Estimates for ideal, clean interfaces

Im-3m Fe(110) on Imma BaAg2(112) / ML-predicted r2SCAN+rVV10 / work of separation: 2.1 J m-2
Pm-3m NbRh3(100) on C2/m Nb2Se(001) / ML-predicted r2SCAN+rVV10 / work of separation: 2.6 J m-2
P63/mmc Tc(10-11) on I4/mcm CuAl2(110) / ML-predicted r2SCAN+rVV10 / work of separation: 4.3 J m-2
Be(0001) bonded to α-cristobalite-type SiO$_{2}$(101) / ML-predicted r2SCAN+rVV10 (remark: this method failed a lab check: a work of adhesion's change between two substrates) / work of separation: 0.3 J m-2
trigonal MgBe$_{2}$N$_{2}$(0001) with an α-Ga(001) overlayer / ML-predicted r2SCAN+rVV10 (remark: this method failed a lab check: work of separation) / work of separation: 0.5 J m-2
Pm-3m VTc(100) on I-42d AgInSe2(110) / ML-predicted r2SCAN+rVV10 (remark: this method failed a lab check: work of separation) / work of separation: 2.7 J m-2
rhombohedral Bi$_{2}$Te$_{2}$S(0001) with a CrB-type NiB(010) overlayer / ML-predicted r2SCAN+rVV10 (remark: this method failed a lab check: work of separation) / work of separation: 0.7 J m-2
orthorhombic InS(101) with an orthorhombic Cu$_{2}$CdGeS$_{4}$(110) overlayer / ML-predicted r2SCAN+rVV10 / work of separation: 0.4 J m-2